Surrogate-model predictions

formula	functional	ideal work of separation [J/m^2]
P4/mmm MnGa (001)/P4/mmm MnIr (101) interface	ML-predicted r2SCAN+rVV10	4.1